A fitted model's guesses for real and hypothetical materials (not first-principles results):

Calculations on the AlGaN (Al content 25%)/InAlN (In content 25%) heterojunction (substrate: GaN(0001)) with ML-HSE06+SOC (remark: this method failed a lab check) yield an electron barrier from the first layer into the second of -0.22 eV.
With ML-r²SCAN+rVV10, we obtain for C14Ge2Sb (space group #139) a shear modulus of 74 GPa.